formula & space group & functional & atomization energy per atom [eV per atom] \\
\hline
Ge4BSb4Te7 & Cmmm & ML-r²SCAN+rVV10 & 3.13 \\
CaGdMg$_2$As$_2$ & Pmn2$_1$, orthorhombic & ML-r2SCAN & 3.52 \\
Ce3In3B8 & Immm & ML-r2SCAN & 5.36 \\
Y6Co3Ni6Ag & Immm & ML-r2SCAN & 4.60 \\
Rh$_4$AsMo$_3$ & Pmm2, orthorhombic & ML-r2SCAN & 5.50 \\
Ti$_2$CuSn & P4/mmm, tetragonal & ML-r2SCAN & 4.35 \\
NbNi$_9$Ga$_2$ & P4/mmm, tetragonal & ML-r2SCAN & 4.79 \\
Cd$_2$In$_3$Sn$_3$O$_{12}$ & R3, rhombohedral & ML-r2SCAN & 4.35 \\